Calculated results with some random noise added

compound, space group, system, functional, remark, result
"Hf0.5Zr0.5O2 in hafnia's polar orthorhombic form, with Hf and Zr in alternate (001) planes", -, N occupying one O site adjacent to Al on the Hf sublattice, approximate HSE06, Al_Hf–N_O(+4) has rearranged away from the named sites; the host may rearrange around N_O(+5); N_O(+5) may not be converged, energy gain upon Al_Hf(-1) + N_O(+5) → Al_Hf–N_O(+4) 2.69 eV
zinc-blende GaP, F-43m, nitrogen on the phosphorus site next to a N_P substitution, approximate HSE06, -, charge-neutral pair binding energy -0.12 eV
baddeleyite-type HfO2, -, Sr atom occupying a Hf site paired with a Zr_Hf substitution, approximate HSE06, -, stabilization energy of the pair in Sr_Hf(-2) + Zr_Hf(0) → Sr_Hf–Zr_Hf(-2) 0.53 eV
diamond cubic Si, -, B_Si substitutional defect and the Sn_Si substitutional defect on neighbouring sites, approximate HSE06, -, "complex binding energy, B_Si(-1) + Sn_Si(0) → B_Si–Sn_Si(-1) 0.12 eV"
β-Ga2O3, -, In substituting for Ga as a nearest neighbour of Ca on the Ga sublattice, approximate HSE06, -, "complex binding energy, Ca_Ga(0) + In_Ga(0) → Ca_Ga–In_Ga(0) -0.22 eV"
diamond (C), -, Si on C's site next to a vacancy of C, approximate HSE06, -, association energy for Si_C(0) + v_C(-2) → Si_C–v_C(-2) 7.65 eV
InGaZnO4, P2/m, "Zn substituting for Ga adjacent to Al occupying one Ga site, an ordered alloy", approximate HSE06, -, association energy for Al_Ga(0) + Zn_Ga(0) → Al_Ga–Zn_Ga(0) 0.41 eV
sinoite (Si2N2O), -, complex of substitutional F on the O sublattice and P at a Si site, approximate HSE06, -, binding energy of the +2 complex -0.83 eV
germanium, -, single B atom replacing Ge and an extra Li atom between lattice sites side by side, approximate HSE06, -, pair binding energy for a Fermi level at the valence band's top 0.2 eV
4H-SiC, P63mc, complex of a V_Si vacancy and a vacant silicon site, approximate HSE06, v_Si–v_Si(-3) can rearrange into a lower defect; the host may rearrange around v_Si–v_Si(-3); v_Si can rearrange into a lower defect, binding energy of the -3 complex -0.68 eV
bulk hexagonal BN, -, 1NN complex of Al substituting for B with Al occupying one B site, approximate HSE06, Al_B–Al_B(0) has rearranged away from the named sites, binding energy (positive if they attract) (Al_B(0) + Al_B(0) → Al_B–Al_B(0)) 0.45 eV
wurtzite AlN, P63mc, nearest-neighbor pair of S at a N site and Hf replacing an Al atom, approximate HSE06, -, neutral complex dissociation energy 0.85 eV
zinc-blende AlAs, -, H_i defect immediately neighbouring Si on the Al sublattice, approximate HSE06, -, binding energy (positive if they attract) (between neutral defects) 2.33 eV
quartz-type GeO2, -, N_O substitutional defect with Si substituting for Ge as its nearest neighbour, approximate HSE06, -, association energy for N_O(0) + Si_Ge(0) → N_O–Si_Ge(0) -0.49 eV
bixbyite Y2O3, -, F_O-Hf_Y complex, approximate HSE06, -, binding energy of the -2 complex 0.01 eV
bulk 2H-MoS2, -, C_S-Nb_Mo pair, approximate HSE06, -, binding energy (positive if they attract) (C_S(-1) + Nb_Mo(-1) → C_S–Nb_Mo(-2)) -0.95 eV
tungstenite (WS2), P63/mmc, Ta in place of one W atom beside C replacing a S atom, approximate HSE06, -, energy released by the reaction C_S(-1) + Ta_W(-1) → C_S–Ta_W(-2) -0.97 eV
monoclinic ZrO2, -, nearest-neighbour configuration of Mg on the Zr sublattice and the Ta_Zr substitutional defect, approximate HSE06, -, neutral binding energy 3.57 eV
wurtzite GaN, -, B substituting for Ga next to Ge occupying one Ga site, approximate HSE06, -, binding energy of the pair in charge state +1 -0.09 eV
α-quartz SiO2, -, C_Si-Na_i pair, approximate HSE06, C_Si–Na_i can rearrange into a lower defect, reaction energy gain for C_Si(0) + Na_i(+1) → C_Si–Na_i(+1) 0.26 eV
"zircon, ZrSiO4", -, first-neighbour pair formed by the V_O defect and the La-on-Zr substitution, approximate HSE06, -, binding energy (attraction positive) for La_Zr(-1) + v_O(0) → La_Zr–v_O(-1) 0.54 eV
zinc-blende GaAs, -, Be on the Ga sublattice adjacent to the In_Ga substitutional defect, approximate HSE06, -, binding energy (positive if they attract) (Be_Ga(-1) + In_Ga(0) → Be_Ga–In_Ga(-1)) -0.38 eV
tetragonal SrTiO3, I4/mcm, Nb on Ti's site next to a vacancy of O, approximate HSE06, "sensitive to the host's soft mode; the perfect host can distort, which the reference lacks", binding energy when E_F lies at the host's own trapped hole's level -0.78 eV
"hafnon, HfSiO4", -, single B atom replacing Si in the first coordination shell of a single O vacancy, approximate HSE06, -, fixed-charge binding energy (q = +1) 3.07 eV
hexagonal La2O3, -, nearest-neighbour configuration of the Zr_La substitutional defect and the V_O defect, approximate HSE06, -, equilibrium binding energy at the conduction band's bottom 0.57 eV
litharge-type SnO, -, In_Sn-In_Sn pair, approximate HSE06, -, complex binding energy with E_F at the conduction band's bottom 0.03 eV
zinc-blende ZnSe, F-43m, nearest-neighbor pair of a Se vacancy and a N atom occupying a Se site, approximate HSE06, -, binding energy (positive if they attract) (between neutral defects) 1.1 eV
bixbyite In2O3, -, complex of the Si-on-In substitution and a vacancy left by a missing In atom at nearest-neighbour separation, approximate HSE06, -, binding energy with the Fermi level at the conduction band's bottom 1.78 eV
rock-salt MgO, -, first-neighbour pair formed by the O vacancy and Ti on the Mg sublattice, approximate HSE06, -, binding energy (positive if they attract) (Ti_Mg(+1) + v_O(+1) → Ti_Mg–v_O(+2)) -0.16 eV
zinc-blende CdTe, -, substitutional Ga on the Cd site immediately neighbouring a single Cl atom replacing Te, approximate HSE06, -, reaction energy gain for Cl_Te(+1) + Ga_Cd(+1) → Cl_Te–Ga_Cd(+2) -0.19 eV
β-Si3N4, -, vacancy left by a missing Si atom and interstitial O side by side, approximate HSE06, v_Si–O_i(-1) can rearrange into a lower defect; v_Si–O_i can rearrange into a lower defect; v_Si can rearrange into a lower defect, energy gain upon v_Si(-1) + O_i(0) → v_Si–O_i(-1) 2.21 eV
bulk 2H-WSe2, -, Nb at a site normally held by W immediately neighbouring H at an interstitial site, approximate HSE06, -, binding energy when E_F lies at the conduction band's bottom 0.33 eV